{"formula": "SrNdAl₃O₇ (strontium neodymium aluminum oxide)", "sg": "No. 35", "xc": "ML-r²SCAN, quasi-harmonic to first order", "αV/3 at room temperature (r2SCAN) [×10⁻⁶ K⁻¹]": 7}
{"formula": "Be₆FeB₄Os", "sg": "No. 2", "xc": "ML-r2SCAN", "average linear thermal expansion coefficient at room temperature [×10⁻⁶ K⁻¹]": 8}
{"formula": "Nb4Ge3", "sg": "C2/c", "xc": "ML-r²SCAN, quasi-harmonic to first order", "αV/3 at room temperature (r2SCAN) [×10⁻⁶ K⁻¹]": 8}
{"formula": "Tl₂ZnCu₂As₂ (thallium zinc copper arsenide)", "sg": "No. 160", "xc": "ML-r²SCAN+rVV10, quasi-harmonic to first order", "αV/3 at room temperature (r2SCAN) [×10⁻⁶ K⁻¹]": 20}
{"formula": "Ca₄GeP₄", "sg": "No. 156", "xc": "ML-r²SCAN, quasi-harmonic to first order", "αV/3 at room temperature (r2SCAN) [×10⁻⁶ K⁻¹]": 13}
{"formula": "YBO₃ (yttrium borate)", "sg": "No. 167", "xc": "ML-r2SCAN", "average linear thermal expansion coefficient at room temperature [×10⁻⁶ K⁻¹]": 3}
{"formula": "KHg₂AlTe₄ (potassium mercury aluminum telluride)", "sg": "No. 152", "xc": "ML-r²SCAN+rVV10", "average linear thermal expansion coefficient at room temperature [×10⁻⁶ K⁻¹]": 18}
{"formula": "SmNiB₄ (samarium nickel boride)", "sg": "No. 65", "xc": "ML-r2SCAN", "average linear thermal expansion coefficient at room temperature [×10⁻⁶ K⁻¹]": 7}
{"formula": "Na₈VNb₇O₂₄ (sodium vanadium niobium oxide)", "sg": "No. 146", "xc": "ML-r2SCAN", "average linear thermal expansion coefficient at room temperature [×10⁻⁶ K⁻¹]": 14}
{"formula": "ScZrY2", "sg": "P63/mmc", "xc": "ML-r²SCAN, quasi-harmonic to first order", "αV/3 at room temperature (r2SCAN) [×10⁻⁶ K⁻¹]": 9}
{"formula": "Y6In2ON", "sg": "Fm-3m", "xc": "ML-r2SCAN", "average linear thermal expansion coefficient at room temperature [×10⁻⁶ K⁻¹]": 10}
{"formula": "Cr₉Te₂N₄", "sg": "No. 62", "xc": "ML-r²SCAN, quasi-harmonic to first order", "αV/3 at room temperature (r2SCAN) [×10⁻⁶ K⁻¹]": 12}
{"formula": "Cs5SrZn6Si2P9", "sg": "Imm2", "xc": "ML-r²SCAN, quasi-harmonic to first order", "αV/3 at room temperature (r2SCAN) [×10⁻⁶ K⁻¹]": 17}
{"formula": "HfZrZn₅Au₅ intermetallic", "sg": "No. 216", "xc": "ML-r²SCAN, quasi-harmonic to first order", "αV/3 at room temperature (r2SCAN) [×10⁻⁶ K⁻¹]": 15}
{"formula": "Ti₄ZnSc₂N (titanium zinc scandium nitride)", "sg": "No. 12", "xc": "ML-r²SCAN, quasi-harmonic to first order", "αV/3 at room temperature (r2SCAN) [×10⁻⁶ K⁻¹]": 8}
{"formula": "Ho3PbN", "sg": "Pm-3m", "xc": "ML-r²SCAN, quasi-harmonic to first order", "αV/3 at room temperature (r2SCAN) [×10⁻⁶ K⁻¹]": 11}
{"formula": "Zr4InAgSn9", "sg": "C2221", "xc": "ML-r²SCAN, quasi-harmonic to first order", "αV/3 at room temperature (r2SCAN) [×10⁻⁶ K⁻¹]": 13}
{"formula": "Ca₂SiO₄ (dicalcium silicate)", "sg": "No. 14", "xc": "ML-r²SCAN, quasi-harmonic to first order", "αV/3 at room temperature (r2SCAN) [×10⁻⁶ K⁻¹]": 11}
{"formula": "Re₆Cu₈Be₁₅ intermetallic", "sg": "No. 225", "xc": "ML-r²SCAN, quasi-harmonic to first order", "αV/3 at room temperature (r2SCAN) [×10⁻⁶ K⁻¹]": 9}
{"formula": "Gd₂W₂O₇ (gadolinium tungsten oxide)", "sg": "No. 88", "xc": "ML-r²SCAN+U", "average linear thermal expansion coefficient at room temperature [×10⁻⁶ K⁻¹]": 8}
{"formula": "Rh2ZrO3", "sg": "P-62m", "xc": "ML-r²SCAN, quasi-harmonic to first order", "αV/3 at room temperature (r2SCAN) [×10⁻⁶ K⁻¹]": 8}
{"formula": "NiBe2", "sg": "Fm-3m", "xc": "ML-r2SCAN", "average linear thermal expansion coefficient at room temperature [×10⁻⁶ K⁻¹]": 10}
{"formula": "Si₃N₄ (silicon nitride)", "sg": "No. 63", "xc": "ML-r²SCAN, quasi-harmonic to first order", "αV/3 at room temperature (r2SCAN) [×10⁻⁶ K⁻¹]": 2}
{"formula": "Si3S4", "sg": "R-3", "xc": "ML-r2SCAN", "average linear thermal expansion coefficient at room temperature [×10⁻⁶ K⁻¹]": 14}
{"formula": "NiNb₂O₆ (nickel niobate)", "sg": "No. 136", "xc": "ML-r²SCAN+U", "average linear thermal expansion coefficient at room temperature [×10⁻⁶ K⁻¹]": 7}
{"formula": "Nb₃Au₂ intermetallic", "sg": "No. 139", "xc": "ML-r2SCAN", "average linear thermal expansion coefficient at room temperature [×10⁻⁶ K⁻¹]": 9}
{"formula": "MgHf3N", "sg": "Cmcm", "xc": "ML-r²SCAN, quasi-harmonic to first order", "αV/3 at room temperature (r2SCAN) [×10⁻⁶ K⁻¹]": 8}
{"formula": "RhPdGaAl intermetallic", "sg": "No. 99", "xc": "ML-r²SCAN, quasi-harmonic to first order", "αV/3 at room temperature (r2SCAN) [×10⁻⁶ K⁻¹]": 13}
{"formula": "Hf₂TiN (hafnium titanium nitride)", "sg": "No. 65", "xc": "ML-r²SCAN, quasi-harmonic to first order", "αV/3 at room temperature (r2SCAN) [×10⁻⁶ K⁻¹]": 6}
{"formula": "Li₂BeC (lithium beryllium carbide)", "sg": "No. 215", "xc": "ML-r²SCAN, quasi-harmonic to first order", "αV/3 at room temperature (r2SCAN) [×10⁻⁶ K⁻¹]": 19}
{"formula": "ZnSiN₂ (zinc silicon nitride)", "sg": "No. 33", "xc": "ML-r2SCAN", "average linear thermal expansion coefficient at room temperature [×10⁻⁶ K⁻¹]": 4}
{"formula": "Zr₃PtSi₄ (zirconium platinum silicide)", "sg": "No. 47", "xc": "ML-r²SCAN, quasi-harmonic to first order", "αV/3 at room temperature (r2SCAN) [×10⁻⁶ K⁻¹]": 8}